Estimates for ideal, clean interfaces

Q: What does ML-predicted r2SCAN+rVV10 give for Pnma Cr3C(011) on P4/mbm YB4(110)?
A: The W_sep is 4.67 J m-2.

Task: estimate the ML-predicted r2SCAN+rVV10 result for a Pm-3m ErMg(110)/I4/mcm Fe2B(211) junction.
Answer: W_sep 3.2 J m-2

Task: estimate the ML-predicted r2SCAN+rVV10 result for a P6_3/mmc NiSb(0001)/Im-3m Nb(111) junction.
Answer: W_sep 3.7 J m-2

Q: What does ML-predicted r2SCAN+rVV10 give for a P6/mmm NdGa2(0001)/P-3m1 SrMg2N2(10-11) junction (remark: this method failed a lab check: work of separation)?
A: The W_sep is 1.37 J m-2.

Q: What does ML-predicted r2SCAN+rVV10 give for Co(0001) on rock salt-structured CaO(110) (remark: this method failed a lab check: a work of adhesion's change between two substrates)?
A: The W_sep is 1.62 J m-2.

Task: estimate the ML-predicted r2SCAN+rVV10 result for Pm-3m TaIr3(100) on Pbca PdSe2(001) (remark: this method failed a lab check: work of separation).
Answer: W_sep 2.58 J m-2

Task: estimate the ML-predicted r2SCAN+rVV10 result for a P6_3/mmc PdTe(10-10)/P4_2/nmc HfO2(100) junction (remark: this method failed a lab check: work of separation).
Answer: W_sep 0.44 J m-2

Task: estimate the ML-predicted r2SCAN+rVV10 result for a Pm-3m HoTl(111)/F-43m Li2AgSb(110) junction (remark: this method failed a lab check: work of separation).
Answer: W_sep 1.38 J m-2

Task: estimate the ML-predicted r2SCAN+rVV10 result for a F-43m BP(110)/Fddd Ag2SeO4(011) junction.
Answer: W_sep 0.97 J m-2

Task: estimate the ML-predicted r2SCAN+rVV10 result for a Pm-3m SrMg(100)/P6_3/mmc MoTe2(0001) junction (remark: this method failed a lab check: work of separation).
Answer: W_sep 0.92 J m-2

Task: estimate the ML-predicted r2SCAN+rVV10 result for a Fm-3m VN(100)/Fm-3m KCl(100) junction (remark: this method failed a lab check: work of separation).
Answer: W_sep 0.34 J m-2

Q: What does ML-predicted r2SCAN+rVV10 give for a P-62m Pd2Si(11-21)/Fm-3m Rh(111) junction?
A: The W_sep is 4.16 J m-2.

Q: What does ML-predicted r2SCAN+rVV10 give for a P2_13 PtAl(110)/F-43m CuI(110) junction (remark: this method failed a lab check: work of separation)?
A: The W_sep is 1.01 J m-2.

Q: What does ML-predicted r2SCAN+rVV10 give for an I-42d CuAlS2(110)/Pm-3m Sr3BiN(110) junction?
A: The W_sep is 1.07 J m-2.

Task: estimate the ML-predicted r2SCAN+rVV10 result for a P-3m1 Co2AlSi2(11-20)/Pnma CaSnO3(100) junction (remark: this method failed a lab check: work of separation).
Answer: W_sep 1.75 J m-2

Q: What does ML-predicted r2SCAN+rVV10 give for an I4/mmm Mn2Au(001)/P4_2/mnm SnO2(110) junction (remark: this method failed a lab check: work of separation)?
A: The W_sep is 2.44 J m-2.

Q: What does ML-predicted r2SCAN+rVV10 give for a Pnma NiGe(011)/I4/mcm KInTe2(110) junction (remark: this method failed a lab check: work of separation)?
A: The W_sep is 0.81 J m-2.

Task: estimate the ML-predicted r2SCAN+rVV10 result for Pa-3 PdAs2(100) on Fm-3m Al(111).
Answer: W_sep 1.58 J m-2

Task: estimate the ML-predicted r2SCAN+rVV10 result for a C2/c Cu6Sn5(001)/Pm-3m LaMg(110) junction.
Answer: W_sep 2.21 J m-2

Task: estimate the ML-predicted r2SCAN+rVV10 result for R-3m Bi(01-12) on I4/mmm In(110).
Answer: W_sep 0.88 J m-2

Task: estimate the ML-predicted r2SCAN+rVV10 result for Ce(001) on C40-structured TaSi2(0001) (remark: this method has passed no lab check, and failed one on pairs that react).
Answer: W_sep 3.05 J m-2

Task: estimate the ML-predicted r2SCAN+rVV10 result for a Fm-3m Cu(100)/Cmcm InI(111) junction (remark: this method failed a lab check: work of separation).
Answer: W_sep 1.04 J m-2

Task: estimate the ML-predicted r2SCAN+rVV10 result for a Pm-3m CoAl(100)/Pm-3n W(100) junction.
Answer: W_sep 6.21 J m-2

Q: What does ML-predicted r2SCAN+rVV10 give for a F-43m InAs(110)/P4_2/mnm MgF2(110) junction?
A: The W_sep is 0.3 J m-2.

Task: estimate the ML-predicted r2SCAN+rVV10 result for an I-42d CuAlTe2(110)/Pbam PbZrO3(100) junction.
Answer: W_sep 0.88 J m-2

Q: What does ML-predicted r2SCAN+rVV10 give for a Pm-3m CuAu3(100)/Fm-3m Co2MnSi(111) junction?
A: The W_sep is 3.34 J m-2.

Q: What does ML-predicted r2SCAN+rVV10 give for P63/mmc Ti(10-10) on P21/m TaSe3(10-1)?
A: The W_sep is 2.65 J m-2.

Q: What does ML-predicted r2SCAN+rVV10 give for Ama2 Sr2GeSe4(010) on P2/c MgWO4(110)?
A: The W_sep is 0.68 J m-2.

Task: estimate the ML-predicted r2SCAN+rVV10 result for P63/mcm Hf5Si3(10-10) on Fm-3m LaH2(110).
Answer: W_sep 1.94 J m-2

Q: What does ML-predicted r2SCAN+rVV10 give for a Fm-3m Ir2P(111)/Pnma GdAlO3(110) junction (remark: this method failed a lab check: work of separation)?
A: The W_sep is 1.21 J m-2.

Q: What does ML-predicted r2SCAN+rVV10 give for a Fm-3m Cu(110)/R-3m RbYS2(0001) junction (remark: this method failed a lab check: work of separation)?
A: The W_sep is 0.32 J m-2.

Task: estimate the ML-predicted r2SCAN+rVV10 result for Pna21 MgGeN2(010) on Pnma LaFeO3(100).
Answer: W_sep 1.71 J m-2